Estimates, from a fitted model

Columns: ML-estimated static dielectric constant; ML-estimated thermal conductivity [W/m·K]; ML-estimated bulk modulus B [GPa]
TaSN: 23.7 9.4 114
Ba$_{2}$YNbCe$_{0.016}$O$_{4.8256}$S$_{1.2064}$: 33.2 2.33 107
Sr$_{4}$PdO$_{6}$: 13.0 2.15 112
NaTaZnO4: 14.0 2.14 100
ZnTi$_{2}$O$_{6}$: 20.0 3.61 159
PbZr0.55Ti0.45O3: 278 1.64 97
CrF$_{6}$: 4.62 1.57 11.2
NdYO$_{3}$: 21.9 2.53 149